Machine-learning estimates, not calculations

- bixbyite Sc2O3, Ge on Sc's site next to interstitial C: surrogate HSE06 pair binding energy for a Fermi level at the conduction band's bottom 0.27 eV
- HfO2 (Pca21), extra, interstitial Cr atom beside a Zr atom occupying a Hf site: ML-estimated HSE06 binding energy (positive if they attract) (Zr_Hf(0) + Cr_i(+3) → Zr_Hf–Cr_i(+3)) 0.05 eV
- rutile TiO2, Be on the Ti sublattice and Ca substituting for Ti side by side: ML-HSE06 binding energy of the pair in charge state -2 0.82 eV
- In0.5Ga0.5As, with In and Ga in alternate (001) planes (the real alloy is mostly random), nearest-neighbor pair of interstitial potassium and titanium at an indium site: ML-HSE06 binding energy when E_F lies at the conduction band's bottom -0.27 eV
- β-Si3N4, Sc_Si-H_i complex: estimated HSE06 complex binding energy with E_F at the valence band's top 0.72 eV
- 4H-SiC, nearest-neighbour pair of substitutional Sc on the Si site and Cl occupying one Si site: ML-predicted HSE06 binding energy associated with Cl_Si(+3) + Sc_Si(-1) → Cl_Si–Sc_Si(+2) 1.55 eV
- crystalline InGaZnO4, with Ga and Zn ordered in rows, strontium replacing an indium atom beside strontium on the indium site: ML-predicted HSE06 neutral binding energy 0.38 eV
- diamond cubic Si (Fd-3m), one H atom in an interstitial position paired with interstitial Fe at nearest-neighbour distance: surrogate HSE06 energy lowering upon pairing, Fe_i(0) + H_i(+1) → Fe_i–H_i(+1) 0.71 eV
- wurtzite BeO, Ga on Be's site next to Zr on Be's site: ML-HSE06 neutral binding energy 1.8 eV
- α-Al2O3, Y-on-Al substitution as a nearest neighbour of one Ga atom in place of a host O atom: ML-HSE06 association energy for Ga_O(+1) + Y_Al(0) → Ga_O–Y_Al(+1) 0.77 eV
- bulk 2H-MoS2, nearest-neighbor pair of interstitial Li and Ga replacing a Mo atom: ML-estimated HSE06 binding energy when E_F lies at mid-gap 1.07 eV
- monoclinic ZrO2, As_Zr-H_i pair: ML-estimated HSE06 complex binding energy for total charge -2 0.65 eV